Surrogate-model predictions for materials that may not exist:

Task: estimate the ML-DFT (r2SCAN) result for LaAl4Si3 (P-6m2, no. 187) (remark: without LO-TO splitting).
Answer: highest Γ-point phonon frequency 398 cm⁻¹

Q: What does ML-r2SCANh give for olivine-type Ca2GeO4 (remark: without LO-TO splitting)?
A: The highest Γ-point phonon frequency is 787 cm⁻¹.

Task: estimate the ML-r2SCAN+U result for K5Cu4Pt2CO10 (P-1, no. 2) (remark: without LO-TO splitting).
Answer: highest Γ-point phonon frequency 1316 cm⁻¹

Q: What does ML-DFT (r2SCAN) give for Mg2LiMnN4 (I-42m) (remark: without LO-TO splitting)?
A: The highest Γ-point phonon frequency is 827 cm⁻¹.